Estimated by a model fitted to DFT

Compound, Symmetry, Case, Theory, Remark, Result
2H-MoS2, P63/mmc, Ti on Mo's site next to Zn on Mo's site, ML-HSE, shallow levels aren't counted, (1-/2-) thermodynamic transition level above the valence band edge 0.66 eV
ferroelectric orthorhombic HfO₂, -, silicon–scandium complex (SiHf–ScHf), surrogate HSE, shallow levels aren't counted, (2-/3-) thermodynamic transition level above the valence band edge 5.23 eV
MgO, -, chromium–germanium complex (Crᵢ–Ge_{Mg}), ML-predicted HSE, shallow levels aren't counted, (1+/0) thermodynamic transition level above the valence band edge 4.8 eV
AlN, -, calcium–arsenic complex (CaAl–AsN), ML-predicted HSE, shallow levels aren't counted, (0/1-) thermodynamic transition level above the valence band edge 2.34 eV
Si, -, zinc–antimony complex (ZnSi–SbSi), surrogate HSE, shallow levels aren't counted, (0/1-) thermodynamic transition level above the valence band edge 0.29 eV
2H-WSe₂, -, phosphorus–hafnium complex (PSe–HfW), ML-predicted HSE, shallow levels aren't counted, (0/1-) thermodynamic transition level above the valence band edge 0.31 eV
tetragonal HfSiO₄, "I4₁/amd, no. 141", hydrogen–zirconium complex (Hᵢ–Zr_{Si}), ML-HSE, shallow levels aren't counted, (2-/3-) thermodynamic transition level above the valence band edge 7.1 eV
tetragonal SrTiO3, I4/mcm, Ga on Sr's site next to Sb on Ti's site, estimated HSE, shallow levels aren't counted, (2+/0) thermodynamic transition level above the valence band edge 3.14 eV
GaP, -, pair made of vanadium in an interstitial position and chlorine at the phosphorus position, ML-HSE, shallow levels aren't counted, (3+/2+) thermodynamic transition level above the valence band edge 0.67 eV
monoclinic HfZrO₄, "Pc, no. 7", "vacancy–manganese complex (VHf–MnHf), an ordered alloy", ML-estimated HSE, shallow levels aren't counted, (1+/0) thermodynamic transition level above the valence band edge 1.03 eV
4H-SiC, -, zirconium–nitrogen complex (ZrC–NC), ML-HSE, shallow levels aren't counted, (2+/1+) thermodynamic transition level above the valence band edge 0.91 eV
rutile TiO₂, "P4₂/mnm, no. 136", tin–lithium complex (SnTi–LiTi), ML-HSE, shallow levels aren't counted, (1-/3-) thermodynamic transition level above the valence band edge 0.86 eV
rutile SnO2, P42/mnm, Te on O's site next to Y on Sn's site, estimated HSE, shallow levels aren't counted, (3+/1+) thermodynamic transition level above the valence band edge 1.17 eV
monoclinic ZrO2, P21/c, Ba on Zr's site next to C on O's site, surrogate HSE, shallow levels aren't counted, (2+/1-) thermodynamic transition level above the valence band edge 3.34 eV
α-BeO, -, potassium–chlorine complex (KBe–ClO), surrogate HSE, shallow levels aren't counted, (0/2-) thermodynamic transition level above the valence band edge 8.84 eV
sinoite (Si₂N₂O), -, lithium–hafnium complex (Liᵢ–Hf_{Si}), ML-predicted HSE, shallow levels aren't counted, (1+/1-) thermodynamic transition level above the valence band edge 4.64 eV
ceria (CeO2), Fm-3m, Se on O's site next to a vacancy of Ce, ML-predicted HSE, shallow levels aren't counted, (4+/2+) thermodynamic transition level above the valence band edge 1.42 eV
θ-Al₂O₃, "C2/m, no. 12", silicon–bromine complex (SiAl–BrO), ML-predicted HSE, shallow levels aren't counted, (2+/0) thermodynamic transition level above the valence band edge 5.02 eV
rhombohedral LaAlO3, R-3c, Y on La's site next to interstitial Cr, ML-estimated HSE, shallow levels aren't counted, (0/1-) thermodynamic transition level above the valence band edge 5.1 eV
Ge, -, lithium–germanium complex (Liᵢ–Geᵢ), ML-HSE, shallow levels aren't counted, (1+/1-) thermodynamic transition level above the valence band edge 0.71 eV
2H-WS2, P63/mmc, As on W's site next to Si on S's site, surrogate HSE, shallow levels aren't counted, (1-/2-) thermodynamic transition level above the valence band edge 1.48 eV
GaN, -, tantalum–aluminum complex (TaGa–AlGa), surrogate HSE, shallow levels aren't counted, (1+/0) thermodynamic transition level above the valence band edge 2.98 eV
diamond (C), -, pair made of vanadium in an interstitial position and a magnesium substitutional, ML-estimated HSE, shallow levels aren't counted, (1+/0) thermodynamic transition level above the valence band edge 2.14 eV
zircon-type ZrSiO₄, -, vacancy–rhenium complex (VSi–ReSi), ML-HSE, shallow levels aren't counted, (3+/2+) thermodynamic transition level above the valence band edge 0.92 eV